Compound, Symmetry, Method, Result
tetragonal Ga2P4SnZn, P-42m, ML-r2SCAN meta-GGA, dE_g/dP 24 meV/GPa
orthorhombic Au3Ba2Hf, Immm, ML-r2SCAN meta-GGA, N(EF) with SOC 0.70 per eV per atom
orthorhombic MgSn5, Cmmm, ML-r2SCAN meta-GGA, reflectance at 550 nm 85.7 %
NbCrP13Ru4W, Im-3, ML-r2SCAN meta-GGA, average acoustic velocity 4.92 km/s